AuTi/amorphous ZrO$_2$ interface | ML-DFT-r2SCAN (remark: a learned potential made the glass) | unrelaxed work of separation 3.0 J/m²
Si$_{28}$Ge$_3$Te$_{69}$ glass | ML-r2SCAN+rVV10 (remark: a learned potential made the glass) | formation energy 0.0 eV/atom